Read every value below as a machine-learned estimate of what the stated method would give, not as a calculation or measurement. Some random noise has been added.

Estimated interface segregation energy (referenced to the dopant inside the semiconductor, negative if the best interface site attracts it) for the La (fcc)/SiGe(001) heterointerface hosting Sc at an interstitial site (remark: an idealized interface) (estimated r2SCAN): -2.7 eV.
The estimated r2SCAN result for the interface segregation energy (referenced to the dopant inside the semiconductor, negative if the best interface site attracts it) of one Sc atom in an interstitial position at the Hf5Sn3/Ge(001) interface (remark: an idealized interface) is about -3.1 eV.
For the Mo/SiGe(001) interface with the Au interstitial (remark: an idealized interface), estimated r2SCAN gives the segregation energy (negative when the best interface site is more stable than a site inside the semiconductor) as -3.1 eV.
If you need the segregation energy (minimum dopant energy over interface sites minus its energy within the semiconductor) for an interface between Y3Si5 and SiGe(001) containing the Mn_i defect (remark: an idealized interface), estimated r2SCAN gives about -2.37 eV.
For the total cluster binding energy for a complex of one vacancy and two Te and two Bi on adjoining lattice sites in silicon (remark: all defects neutral), the estimated HSE06 value is about 9.05 eV.
Method: estimated r2SCAN+rVV10; property: relaxed film-substrate work of separation; structure: Ni(111) in contact with rock salt-type VN(110) across an interface containing 1/3 ML of F (remark: this method has passed no lab check, and failed one on pairs that react); value: 0.6 J/m².
In the estimated r2SCAN+rVV10 description of TiN(001) deposited over 3.6 F atoms per square nanometre on MgTiO3(10-14) (ilmenite structure) (remark: this method failed a lab check: a work of adhesion's change between two substrates), the interfacial work of separation is 1.4 J/m2.
Estimated r2SCAN puts the best-site segregation energy for a substitutional B atom sitting between the EuSi2 film and the Ge(110) surface (remark: an idealized interface) at -1.11 eV.
Estimated r2SCAN+rVV10 predicts the work of separation after relaxation for Ag(111) in contact with SrO-ended SrTiO3(001) (cubic perovskite structure) across an interface containing an amount of F equivalent to 0.58 ML (remark: this method failed a lab check: a work of adhesion's change between two substrates) to be about 1.5 J/m2.
Applied to Re(0001) on Ta-ended CuAl2-type Ta2B(001) with 2.0 atoms/nm² of B trapped beneath the film (remark: not checked against measurements), estimated r2SCAN gives the relaxed work of separation (cost per unit area of detaching the film, with the impurity on the more favourable face) as 5.2 J/m2.
